{"formula": "Au2CoTe5(0001) surface", "sg": "P-3m1", "xc": "ML-r2SCAN+rVV10", "surface energy σ [J/m^2]": 0.3}
{"formula": "VLiAs2O7(100) surface", "sg": "P2_1", "xc": "ML-r2SCAN+rVV10", "ionization potential [eV]": 6.3}
{"formula": "GaN(10-10) contacted by TiB", "xc": "ML-r2SCAN with HSE06 band edges", "remark": "this method failed a lab check", "E_c − E_F at the interface [eV]": 0.7}
{"formula": "Zr9Sn3O4(11-26) surface", "sg": "R32", "xc": "ML-r²SCAN", "meta-GGA (r2SCAN) adsorption energy for *H [eV]": -1.3}
{"formula": "Ag2VP2O9F3", "sg": "P1", "xc": "ML-HSE", "predicted energy gap [eV]": 1.4}
{"formula": "SnMgTeO6(11-20) surface", "sg": "P312", "xc": "ML-r²SCAN", "surface energy σ [J/m^2]": 1.4}
{"formula": "CrPt3CuS5", "sg": "P3m1", "xc": "ML-HSE", "predicted energy gap [eV]": 0.2}
{"formula": "Co6LaSi4", "sg": "P-6m2", "case": "V_La^0, La-rich conditions", "xc": "ML-r²SCAN", "formation energy E_f [eV]": 3.7}